Rough figures, taken from calculations and perturbed at random

Q: What does approximate HSE06 give for P on N's site next to a vacancy of N in wurtzite GaN (P63mc)?
A: The association energy for neutral defects (positive if bound) is 0.65 eV.

Task: estimate the approximate HSE06 result for the Ge_Si-S_C associate in 4H-silicon carbide (No. 186).
Answer: association energy for Fermi energy at the valence band edge (positive if bound) -0.13 eV

Task: estimate the approximate HSE06 result for the La_Hf-Zr_Hf associate in hafnium oxide (HfO₂) (No. 29).
Answer: association energy for (La_Hf-Zr_Hf)× from La_Hf× + Zr_Hf× (positive if bound) -0.21 eV

Q: What does approximate HSE06 give for the Hf_Al-V_N associate in wurtzite aluminum nitride?
A: The association energy for (Hf_Al-V_N)••• from Hf_Al• + V_N•• (positive if bound) is -1.07 eV.

Task: estimate the approximate HSE06 result for a vacancy of O next to a vacancy of O in α-quartz SiO2 (P3221).
Answer: association energy for (V_O-V_O)× from V_O× + V_O× (positive if bound) 0.49 eV

Q: What does approximate HSE06 give for Ti on Mg's site next to interstitial H in MgO (Fm-3m)?
A: The association energy for (Ti_Mg-Hᵢ)× from Ti_Mg• + Hᵢ′ (positive if bound) is 2.14 eV.

Q: What does approximate HSE06 give for the Al_Zr-Al_Zr associate in ordered Hf₀.₅Zr₀.₅O₂ (No. 7) (modeled as an ordered alloy)?
A: The association energy for (Al_Zr-Al_Zr)′′ from Al_Zr′ + Al_Zr′ (positive if bound) is 0.04 eV.

Task: estimate the approximate HSE06 result for the V_Al-Hᵢ associate in sapphire (alumina) (remark: v_Al can rearrange into a lower defect).
Answer: association energy for (V_Al-Hᵢ)× from V_Al′ + Hᵢ• (positive if bound) 2.27 eV